Surrogate-model predictions for real and hypothetical materials.

CoRbS$_2$ in C2/m by ML-r2SCAN meta-GGA -> estimated band gap 0.66 eV
Pb(111)/ML arsenene junction by ML-r2SCAN+rVV10 with HSE06 band edges (remark: this method failed a lab check) -> electron barrier 0.59 eV